Surrogate-model predictions

- silver aluminum selenide (101) on a cubic copper(I) iodide (110) substrate: ML-r2SCAN+rVV10 work of separation 0.2 J m⁻²
- titanium disilicide (010) (Cmcm) on a germanium selenide (001) substrate: ML-r2SCAN+rVV10 (remark: this method failed a lab check: work of separation) work of separation 1.6 J m⁻²
- P6/mmm ScB2(10-11) on I4/mmm TaNi2(112): ML-r2SCAN+rVV10 work of separation 4.3 J m⁻²
- TmAu(100) on an YbHg(111) substrate: ML-r2SCAN+rVV10 work of separation 2.3 J m⁻²
- Pnnm FeAs2(010) on I-42d CuBSe2(101): ML-r2SCAN+rVV10 work of separation 0.7 J m⁻²
- magnesium sulfide (100) on a Ca$_{2}$AsI(0001) substrate: ML-r2SCAN+rVV10 work of separation 0.2 J m⁻²
- cubic germanium telluride (100) on a silicon carbide (100) (F$\bar{4}$3m) substrate: ML-r2SCAN+rVV10 work of separation 4 J m⁻²
- CuAl(001) on a HfIr$_{3}$(100) substrate: ML-r2SCAN+rVV10 work of separation 6.1 J m⁻²
- dicobalt silicide (001) on an aluminum titanate (010) substrate: ML-r2SCAN+rVV10 (remark: this method failed a lab check: work of separation) work of separation 1.3 J m⁻²
- V$_{3}$B$_{4}$(001) on a niobium arsenide (101) substrate: ML-r2SCAN+rVV10 work of separation 3.8 J m⁻²
- ruthenium aluminide (110) on a lead sulfide (100) substrate: ML-r2SCAN+rVV10 (remark: this method failed a lab check: work of separation) work of separation 1.8 J m⁻²
- SrSn$_{2}$As$_{2}$(0001) on a TmMg(100) substrate: ML-r2SCAN+rVV10 work of separation 2 J m⁻²
- radium(110) on a Cu$_{3}$Al(001) substrate: ML-r2SCAN+rVV10 work of separation 1.9 J m⁻²
- Cmcm HfGe2(001) on I4/mmm Gd2BiO2(001): ML-r2SCAN+rVV10 work of separation 2.2 J m⁻²
- gallium(111) on a tungsten diselenide (0001) substrate: ML-r2SCAN+rVV10 (remark: this method failed a lab check: work of separation) work of separation 0.5 J m⁻²
- Cr$_{3}$C(001) on a molybdenum monocarbide (10$\bar{1}$1) substrate: ML-r2SCAN+rVV10 work of separation 5.4 J m⁻²
- LaCuO$_{3}$(11$\bar{2}$0) on a thallium bismuth telluride (10$\bar{1}$4) substrate: ML-r2SCAN+rVV10 (remark: this method failed a lab check: work of separation) work of separation 1 J m⁻²
- hexagonal zinc sulfide (0001)A [4H polytype] on a magnesium bromide (0001) substrate: ML-r2SCAN+rVV10 work of separation 0.2 J m⁻²
- hafnium(10$\bar{1}$1) on a Co$_{2}$FeSi(110) substrate: ML-r2SCAN+rVV10 work of separation 4.3 J m⁻²
- pentatitanium trisilicide (10$\bar{1}$0) on a SrMg(110) substrate: ML-r2SCAN+rVV10 work of separation 2.1 J m⁻²
- Fm-3m InTe(110) on C2/m TaTe2(20-1): ML-r2SCAN+rVV10 work of separation 0.4 J m⁻²
- Fm-3m YH2(111) on Fm-3m LiBr(100): ML-r2SCAN+rVV10 (remark: this method failed a lab check: work of separation) work of separation 0.4 J m⁻²
- P63/mmc Tb(0001) on Pm-3m YZn(110): ML-r2SCAN+rVV10 work of separation 2.3 J m⁻²
- gallium(010) on a calcium titanate (100) substrate: ML-r2SCAN+rVV10 (remark: this method failed a lab check: a work of adhesion's change between two substrates) work of separation 0.8 J m⁻²